Machine-learning estimates, not calculations

beta-Ga2O3 (space group C2/m), Re on Ga's site next to Te on O's site by surrogate DFT-HSE06 => E_bind for Re_{Ga}[0] + Te_{O}[0] -> (Re_{Ga}–Te_{O})[0] (positive if bound) 0.35 eV
monoclinic HfO2, zirconium-copper pair (Zr_{Hf}–Cu_{Hf}) by surrogate DFT-HSE06 (remark: shallow levels aren't counted) => (−1/−2) defect level above the top of the valence band 1.98 eV
AlN, manganese-gallium pair (Mn_{Al}–Ga_{Al}) by estimated DFT-HSE06 (remark: shallow levels aren't counted) => (+2/+1) defect level above the top of the valence band 0.68 eV
4H-SiC, magnesium-gallium pair (Mg_{C}–Ga_{Si}) by ML-predicted DFT-HSE06 (remark: shallow levels aren't counted) => (−2/−3) defect level above the top of the valence band 3.02 eV
fluorite-type CaF2, silicon diffusing interstitially, q = +4 by surrogate DFT-r2SCAN => migration barrier 2.45 eV
ZnO, titanium diffusing interstitially, q = +3 by estimated DFT-r2SCAN => migration barrier 1.15 eV
cubic In2O3, sodium-iron pair (Na_{In}–Fe_{In}) by ML-predicted DFT-HSE06 (remark: shallow levels aren't counted) => (+2/+1) defect level below the bottom of the conduction band 2.56 eV
Ni (space group Fm-3m), C migration by the vacancy mechanism, fcc, on Ni's site, paired with a vacancy of Ni by ML-predicted DFT-r2SCAN => migration barrier 1.35 eV